- Cmmm BiTi8O7(010) on F-43m CdS(110), fit 2: ML-r2SCAN+rVV10 (remark: this method failed a lab check) work of separation 0.94 J/m^2
- calcium titanate (010)/NbPd₃(001): ML-r2SCAN+rVV10 (remark: this method failed a lab check) work of separation 3.10 J/m^2